Estimates from a network trained on simulations for real and hypothetical materials (not simulated directly)

formula, method, remark, material density [g cm⁻³]
"a-Ge–As–Se (13 at.% Ge, 23 at.% As and 64 at.% Se)", ML-r2SCAN+rVV10, a learned potential made the glass, 4.26
amorphous Co66P13Ti12Al9 oxide, ML-r2SCAN+rVV10, a learned potential made the glass, 4.45
amorphous Hf91Se9 oxide, ML-r2SCAN+rVV10, a learned potential made the glass, 9.04
"a-Ge–Te–S (29 at.% Ge, 17 at.% Te and 54 at.% S)", ML-r2SCAN+rVV10, a learned potential made the glass, 3.34